These calculated values have been blurred a little, so none is exact

Al1 N1, Ti_Al–Ge_Al center by approximate HSE06 hybrid DFT => binding energy for (Ge_Al-Ti_Al)′′ from Ge_Al′ + Ti_Al′ (positive if bound) 0.26 eV
alpha-Al2O3 (R-3c), Mg on Al's site next to a vacancy of Al by approximate HSE06 hybrid DFT (remark: Mg_Al–v_Al(-4) may not be converged; Mg_Al–v_Al can rearrange into a lower defect; v_Al can rearrange into a lower defect) => binding energy for (Mg_Al-V_Al)′′′′ from Mg_Al′ + V_Al′′′ (positive if bound) -1.17 eV
Si, V_Si–C_Si center by approximate HSE06 hybrid DFT => binding energy for (C_Si-V_Si)^• from C_Si^× + V_Si^• (positive if bound) 0.4 eV
α-quartz SiO2 (P3_221), C_O–As_Si center by approximate HSE06 hybrid DFT (remark: As_Si–C_O can rearrange into a lower defect; the host may rearrange around As_Si–C_O(+2)) => binding energy for (As_Si-C_O)^•• from As_Si^• + C_O^• (positive if bound) 1.24 eV
Cd1 Te1, H_i–Cl_Te center by approximate HSE06 hybrid DFT => binding energy for (Cl_Te-H_i)^•• from Cl_Te^• + H_i^• (positive if bound) -0.44 eV
CuAu-type In0.5Ga0.5As, V_As–Te_As center, atomically ordered alloy by approximate HSE06 hybrid DFT => binding energy for Fermi level in the middle of the gap (positive if bound) -0.23 eV
In1 P1, O_P–Mg_In center by approximate HSE06 hybrid DFT => binding energy for (Mg_In-O_P)^× from Mg_In′ + O_P^• (positive if bound) 1.08 eV
zircon (ZrSiO4), H_i–V_O center by approximate HSE06 hybrid DFT => binding energy for neutral defects (positive if bound) 2.32 eV
Ge, F_i–Si_Ge center by approximate HSE06 hybrid DFT => binding energy for (Si_Ge-F_i)′ from Si_Ge^× + F_i′ (positive if bound) 0.53 eV
4H-SiC (P63mc), Sc on Si's site next to interstitial O by approximate HSE06 hybrid DFT => binding energy for neutral defects (positive if bound) 1.44 eV
cuprite Cu2O, V_O–Zn_Cu center by approximate HSE06 hybrid DFT => binding energy for Fermi level at the conduction band minimum (positive if bound) 0.07 eV
o-HfO2 (Pca2_1), H_i–Sr_Hf center by approximate HSE06 hybrid DFT => binding energy for Fermi level in the middle of the gap (positive if bound) 0.45 eV
As1 Ga1, Sn_Ga–In_Ga center by approximate HSE06 hybrid DFT => binding energy for (In_Ga-Sn_Ga)^• from In_Ga^× + Sn_Ga^• (positive if bound) 0.37 eV
cubic Y2O3 (Ia-3), Zr on Y's site next to a vacancy of O by approximate HSE06 hybrid DFT => binding energy for (Zr_Y-V_O)^•• from Zr_Y^• + V_O^• (positive if bound) -0.17 eV
beta-Si3N4, O_i–O_i center by approximate HSE06 hybrid DFT (remark: O_i–O_i can rearrange into a lower defect) => binding energy for neutral defects (positive if bound) 1.22 eV
monoclinic ZrO2 (P21/c), Ca on Zr's site next to La on Zr's site by approximate HSE06 hybrid DFT (remark: the host may rearrange around Ca_Zr–La_Zr(0); the host may rearrange around Ca_Zr(0)) => binding energy for (Ca_Zr-La_Zr)^× from Ca_Zr^× + La_Zr^× (positive if bound) 0.84 eV
antiferrodistortive SrTiO3, Nb_Ti–La_Sr center by approximate HSE06 hybrid DFT (remark: sensitive to the host's soft mode; the perfect host can distort, which the reference lacks) => binding energy for neutral defects (positive if bound) -0.22 eV
rhombohedral LaAlO3 (R-3c), V_La–Ca_La center by approximate HSE06 hybrid DFT (remark: the host may rearrange around Ca_La–v_La(0)) => binding energy for neutral defects (positive if bound) 0.93 eV
β-Ga2O3, Zn_Ga–Al_Ga center by approximate HSE06 hybrid DFT => binding energy for neutral defects (positive if bound) -0.25 eV
ordered Hf0.5Zr0.5O2 (Pc), Y_Zr–Ti_Hf center, atomically ordered alloy by approximate HSE06 hybrid DFT (remark: the host may rearrange around Ti_Hf–Y_Zr(+1)) => binding energy for (Ti_Hf-Y_Zr)^• from Ti_Hf^• + Y_Zr^× (positive if bound) -0.2 eV
sinoite (Si2N2O), B_Si–B_Si center by approximate HSE06 hybrid DFT (remark: the host may rearrange around B_Si–B_Si(+1)) => binding energy for Fermi level at the valence band maximum (positive if bound) 1.63 eV
Hf1 O4 Si1 (I4_1/amd), P_Si–N_O center by approximate HSE06 hybrid DFT (remark: N_O–P_Si(+5) may not be converged) => binding energy for (N_O-P_Si)^••••• from N_O^•••• + P_Si^• (positive if bound) -0.81 eV
zinc-blende ZnS (F-43m), Al on Zn's site next to a vacancy of S by approximate HSE06 hybrid DFT => binding energy for Fermi level at the conduction band minimum (positive if bound) 0.69 eV
O1 Zn1, V_O–Li_Zn center by approximate HSE06 hybrid DFT (remark: Li_Zn probably holds its hole too weakly here) => binding energy for (Li_Zn-V_O)′ from Li_Zn′ + V_O^× (positive if bound) 0.07 eV
Ga1 N1, Sc_Ga–Mn_Ga center by approximate HSE06 hybrid DFT => binding energy for (Mn_Ga-Sc_Ga)^•• from Mn_Ga^•• + Sc_Ga^× (positive if bound) -0.34 eV
hexagonal La2O3 (P-3m1), V_O–F_O center by approximate HSE06 hybrid DFT (remark: a level of F_O(0) may be missing) => binding energy for neutral defects (positive if bound) -0.06 eV
Ga1 P1, Si_Ga–N_P center by approximate HSE06 hybrid DFT => binding energy for (N_P-Si_Ga)′ from N_P^× + Si_Ga^• + 2 e⁻ (positive if bound) 0.93 eV
anatase TiO2 (I4_1/amd), N_O–N_O center by approximate HSE06 hybrid DFT (remark: N_O–N_O(+8) has rearranged away from the named sites; N_O–N_O(+8) may not be converged; the host may rearrange around N_O(+7); N_O(+7) may not be converged; a level of N_O–N_O may be missing) => binding energy for Fermi level at the host's own trapped hole's level (positive if bound) -7.29 eV
2H-WSe2, H_i–Nb_W center by approximate HSE06 hybrid DFT => binding energy for Fermi level in the middle of the gap (positive if bound) 0.52 eV